A fitted model's guesses for possibly hypothetical materials (not calculations).

Calculations on the KNbO3–LaAlxIn1−xO3 (x = 0.75) heterointerface, pseudomorphic on SrTiO3(001) with an ML model of a dielectric-dependent hybrid with spin–orbit coupling (remark: this method failed a lab check) yield a VBO (KNbO3 relative to LaAl0.75In0.25O3) of 0.1 eV.